* P-4m2 InGaAs2(100) [zincblende (110)] on I-42d SiO2(101): ML-r²SCAN+rVV10 interface dipole Δ -3.01 eV
* Cmcm Zr3AlN(001) on Fmmm Rb2P3(111): ML-r²SCAN+rVV10 interface dipole Δ 1.98 eV
* P-62m Pd2Si(10-10) on I4/mmm Bi2O2Te(101): ML-r²SCAN+rVV10 interface dipole Δ 1.18 eV
* Pm-3m Ca3SnO(110) on Pmc21 AlGaN2(010) [wurtzite (10-10)], fit 3: ML-r²SCAN+rVV10 interface dipole Δ -1.71 eV
* R-3m GeSb2Te4(0001) on Fm-3m CeO2(110): ML-r²SCAN+rVV10 interface dipole Δ 0.20 eV
* TaC(100) [Fm$\bar{3}$m] on SrS$_{2}$(100) [I4/mcm]: ML-r²SCAN+rVV10 interface dipole Δ -0.15 eV
* As$_{2}$Te$_{3}$(001) [C2/m] on GdNbO$_{4}$(110) [C2/c]: ML-r²SCAN+rVV10 interface dipole Δ 1.04 eV
* C2/c SrSiO3(11-1) on Pna21 CdP2(100), fit 3: ML-r²SCAN+rVV10 interface dipole Δ -0.63 eV
* InSbS$_{3}$(001) [Pnma] on CaZn$_{2}$As$_{2}$(0001) [P$\bar{3}$m1]: ML-r²SCAN+rVV10 interface dipole Δ -0.18 eV
* F-43m HfPdSn(110) on P63/mmc NaO(10-12): ML-r²SCAN+rVV10 interface dipole Δ 2.12 eV
* CuGaO$_{2}$(11$\bar{2}$0) [R$\bar{3}$m] on NaInS$_{2}$(10$\bar{1}$4) [R$\bar{3}$m]: ML-r²SCAN+rVV10 interface dipole Δ 0.48 eV
* Pt(100) [Fm$\bar{3}$m] on AlSb(110) [F$\bar{4}$3m]: ML-r²SCAN+rVV10 interface dipole Δ 1.30 eV